Machine-learning estimates, not calculations

Within ML-predicted HSE06, the Ca_Be-Zr_Be pair in wurtzite BeO is found to have a neutral complex dissociation energy of 0.68 eV.
Interstitial Pt diffusion in InGaAs2 [P-4m2] (ordered zinc-blende, charge +2) was studied in ML-r2SCAN, where its migration barrier equals 0.75 eV.
Ti substituting for Si in the first coordination shell of substitutional Mg on the Zr site in ZrSiO4 [I41/amd] was studied in ML-predicted HSE06, where its complex binding energy for total charge +1 equals 0.44 eV.
Mg on Hf's site next to interstitial vanadium (V, which isn't a vacancy) in HfO2 [Pca21] was studied in surrogate HSE06, where its complex binding energy for (Mg_Hf–vanadium_i)^{2-} from Mg_Hf^{2-} + vanadium_i^{0} (energy released on pairing) equals 0.48 eV.
A Cl_i interstitial paired with a Co_i interstitial in α-Al2O3 was studied in estimated HSE06 (remark: shallow levels aren't counted), where its thermodynamic charge transition level (+2/+1) from the valence band equals 3.3 eV.
Within ML-estimated HSE06, a nearest-neighbor pair of the Si vacancy and Y replacing a Si atom in alpha-quartz SiO2 [P3221] is found to have a binding energy (positive if they attract) (Y_Si(+1) + v_Si(0) → Y_Si–v_Si(+1)) of 4.04 eV.
Mobile interstitial In [+3] in bulk 2H-WS2 was studied in estimated r2SCAN, where its kinetic barrier to long-range diffusion equals 1.18 eV.
Within surrogate HSE06, one Si atom in place of a host Zr atom immediately neighbouring As substituting for Zr in monoclinic ZrO2 is found to have an energy gain upon As_Zr(+1) + Si_Zr(+1) → As_Zr–Si_Zr(+2) of 0.54 eV.
The nearest-neighbour configuration of a single Na atom replacing Sn and F occupying one O site in rutile SnO2 [P42/mnm] was studied in ML-estimated HSE06, where its binding energy of the pair in charge state -1 equals 1.8 eV.
A complex of substitutional Si on the Ge site and one Li atom in an interstitial position at nearest-neighbour separation in tetragonal GeO2 was studied in estimated HSE06, where its energy released by the reaction Si_Ge(0) + Li_i(+1) → Si_Ge–Li_i(+1) equals 0.08 eV.
A nearest-neighbor pair of a lithium interstitial and palladium substituting for silicon in diamond cubic Si was studied in ML-HSE06 (remark: shallow levels aren't counted), where its position of the +1/0 level above the VBM equals 0.49 eV.
A single Ga vacancy adjacent to one Si atom in place of a host Ga atom in wurtzite GaN [P63mc] was studied in ML-estimated HSE06, where its pair binding energy (Si_Ga(+1) + v_Ga(-3) → Si_Ga–v_Ga(-2)) equals 1.57 eV.
The Cd_In substitutional defect and one Cl atom in place of a host O atom side by side in bixbyite In2O3 was studied in ML-predicted HSE06, where its charge-neutral pair binding energy equals 2.71 eV.
A P atom occupying a La site beside a Nb atom occupying an Al site in rhombohedral LaAlO3 was studied in surrogate HSE06 (remark: shallow levels aren't counted), where its transition level above valence band (+2/+1) equals 3.76 eV.
Al on Si's site next to interstitial F in 4H-SiC [P63mc] was studied in ML-HSE06 (remark: shallow levels aren't counted), where its ε(0/-2) − E_V equals 1.59 eV.
Cl hopping via vacancies in Sc2O3 [Ia-3] (bixbyite, on O's site, paired with a vacancy of O, charge +1) was studied in ML-estimated r2SCAN, where its activation energy for migration equals 2.92 eV.
The C_N-Cu_i pair in Si2N2O [Cmc21] was studied in surrogate HSE06, where its binding energy (positive if they attract) (between neutral defects) equals 4.02 eV.
Within estimated HSE06, Al on La's site next to Sb on La's site in hexagonal La2O3 [P-3m1] (remark: shallow levels aren't counted) is found to have a ε(+3/+2) − E_V of 0.45 eV.
The 1NN complex of a single Ag atom replacing Zn with the C_O substitutional defect in wurtzite ZnO was studied in ML-estimated HSE06, where its binding energy associated with Ag_Zn(+1) + C_O(+2) → Ag_Zn–C_O(+3) equals 3.37 eV.
Within surrogate HSE06, sodium substituting for zinc next to an iron atom at an interstitial site in ZnTe [F-43m] is found to have a Fermi-level-dependent binding energy at the conduction band's bottom of 0.16 eV.
The 1NN complex of one Ca atom in place of a host Al atom with Ni at an interstitial site in w-AlN was studied in ML-estimated HSE06, where its stabilization energy of the pair in Ca_Al(0) + Ni_i(+2) → Ca_Al–Ni_i(+2) equals 0.77 eV.
Within ML-predicted HSE06, F occupying one O site next to the C_i defect in rock-salt MgO is found to have a binding energy associated with F_O(+1) + C_i(+4) → F_O–C_i(+5) of -1.81 eV.
A complex of Ag substituting for In and a missing In atom in crystalline InGaZnO4, with Ga and Zn ordered in rows was studied in estimated HSE06 (remark: shallow levels aren't counted), where its position of the +1/0 level above the VBM equals 0.39 eV.
Within estimated HSE06, P on Ga's site next to Te on As's site in zinc-blende GaAs (remark: shallow levels aren't counted) is found to have a +3/+1 ionization level above the VBM of 0.08 eV.